These calculated values have been blurred a little, so none is exact

monoclinic HfO2 [P21/c], Si on the Hf sublattice adjacent to S substituting for O
functional: approximate HSE06
remark: some electrons of S_O–Si_Hf(-2) may be the host's own; some electrons of Si_Hf(-2) may be the host's own; a level of S_O–Si_Hf may be missing
binding energy of the complex formed via S_O(0) + Si_Hf(-2) → S_O–Si_Hf(-2): 1.02 eV